# Output of a DFT surrogate

Compound, Space group, Case, Method, Remark, Result
Sb2O5, Pnma, -, ML-r2SCAN+U+rVV10, -, formation energy per atom -1.4 eV/atom
S3Y2, P63/m, "Ge replacing S, at the chemical potential limit most favorable to the defect", ML-r2SCAN+rVV10 with HSE06 band edges, further charges may be stable, defect formation enthalpy with the Fermi energy at midgap 2.0 eV
NbSiTi2, P42/n, -, ML-GGA-PBEsol, -, room-temperature resistivity 120 μΩ cm
a-Ti0.84Nb0.16Ox, -, -, ML-r2SCAN+rVV10, a learned potential made the glass, energy of formation -3.2 eV/atom
a-Se0.47Sb0.3Sn0.18In0.05, -, -, ML-r2SCAN+rVV10, a learned potential made the glass, elastic modulus 26 GPa
amorphous As oxynitride with 17% N, -, -, ML-HSE, a learned potential made the glass, estimated E_gap (incl. tail states) 3.5 eV
LiO12Te2V3, P-1, "neutral O vacancy, O-rich", ML-r²SCAN, -, formation energy E_f 2.4 eV
F6HfTi, R-3m, -, ML-r2SCAN+U and HSE06, -, ε∞ 2.1
Al10BeMg2P16Si3, P-4m2, -, ML-r2SCAN and r2SCAN+rVV10, -, static relative permittivity 10
junction between GaAs and ZnSeTe (Te fraction 0.1875) on GaAs(001), -, -, ML-HSE06 + SOC, this method failed a lab check, conduction band discontinuity ΔEc (positive if higher in ZnSe0.8125Te0.1875) 0.2 eV
junction between InGaSb (In fraction 0.0625) and CdS0.25Se0.625Te0.125 on InP(001), -, -, ML-HSE06 + SOC, this method failed a lab check, conduction band discontinuity ΔEc (positive if higher in CdS0.25Se0.625Te0.125) -0.8 eV
HfSc12Be2Te6P, R-3, -, ML-r²SCAN, -, ωp 1.8 eV